Rough figures, taken from calculations and perturbed at random.

The approximate r2SCAN+rVV10 data give the work of separation for cubic ScPt$_3$(110) on tetragonal V$_5$Si$_3$(110) as 4.55 J/m².
Q: What is the approximate r2SCAN meta-GGA binding energy (positive if they attract) (Zr_Al(-1) + Zr_Al(0) → Zr_Al–Zr_Al(-1)) for Zr on Al's site next to Zr on Al's site in alpha-Al2O3 (R-3c)? A: about 2.37 eV.
The approximate HSE06 hybrid DFT number for the top of the highest hop in which the guest moves of S migration by the vacancy mechanism in Ga2O3 (C2/m, β-phase, on O's site, paired with a vacancy of O, charge 0) is about 3.53 eV.
Turning to the C-doped Ir Σ11(113) GB (interstitial site 1), the approximate LDA (Quantum ESPRESSO, on a learned potential's structure) segregation energy per defect amounts to -0.3 eV.
Using approximate r2SCAN meta-GGA, we find that the solute-vacancy binding energy (positive if they attract) for Mn migration by the vacancy mechanism in Cu (Fm-3m, fcc, on Cu's site, paired with a vacancy of Cu) is 0.0 eV.
Within the approximate PBE0 approximation, the transition level above valence band (0/-1) for the sulfur–carbon complex (S$_\text{O}$–C$_\text{O}$) in alpha-quartz SiO$_2$ (P3$_2$21) (remark: C_O–S_O(-1) has rearranged away from the named sites) takes the value about 5.15 eV.
Applied to the nitrogen–aluminum complex (N$_\text{B}$–Al$_\text{B}$) in h-BN, approximate HSE06 hybrid DFT gives the metastable transition level above valence band (0/-1) as about 5.34 eV.
The table lists the approximate r2SCAN meta-GGA segregation energy (from the interior of Si0.5Ge0.5) for boron substituted for germanium or silicon at the interface of Si$_{0.5}$Ge$_{0.5}$ grown on Si(001) (1.69×10¹⁴ per cm²) (remark: the alloy is an ordered stand-in) as 0.08 eV.
The predicted binding energy (positive if they attract) (between neutral defects) for the cadmium–arsenic complex (Cd$_\text{Ga}$–As$_\text{N}$) in wurtzite GaN (P6$_3$mc) (remark: As_N–Cd_Ga can rearrange into a lower defect), using approximate HSE06 hybrid DFT, is 1.20 eV.
Density functional theory with approximate r2SCAN meta-GGA puts the migration barrier (in all three dimensions) for Au migration by the vacancy mechanism in Ta (Im-3m, bcc, on Ta's site, paired with a vacancy of Ta) at 1.70 eV.
According to approximate r2SCAN with HSE06 band edges, the electron barrier for a NbRh/AlN(0001) Schottky contact (remark: this method failed its lab check) equals 3.1 eV.
In the case of BN on ZrSSe, the electron barrier from the lower sheet into the upper from approximate r2SCAN+rVV10 with HSE06 band edges is about 3.71 eV.
We report the approximate HSE06 hybrid DFT metastable transition level below conduction band (-2/-3) for the germanium–germanium complex (Ge$_\text{La}$–Ge$_\text{La}$) in hexagonal La$_2$O$_3$ as about -0.28 eV.
Based on approximate r2SCAN+rVV10 with HSE06 band edges, the hole barrier from the lower sheet into the upper for a bilayer with BN on top of PtSeTe (remark: this method failed a lab check: barrier for holes) is estimated at about 1.8 eV.
Entry for the titanium–carbon complex (Ti$_\text{Zr}$–C$_\text{O}$) in baddeleyite (ZrO$_2$): approximate HSE06 hybrid DFT transition level above valence band (+4/+2) = 2.49 eV.
Entry for the interface of MgS$_{0.1875}$Se$_{0.5625}$Te$_{0.25}$ with Hg$_{0.0625}$Cd$_{0.625}$Mg$_{0.3125}$Se, strained to ZnTe (001): approximate HSE06 with spin–orbit coupling electron barrier from the first layer into the second = about -1.1 eV.
For ML WSe$_2$ in contact with VS$_2$, the unrelaxed work of separation expected from approximate r2SCAN+rVV10 is 0.5 J/m².
The unrelaxed work of separation obtained with approximate r2SCAN meta-GGA for a-HfO$_2$ with a crystalline Mo$_3$Rh overlayer (remark: a learned potential made the glass) is about 2.69 J/m².
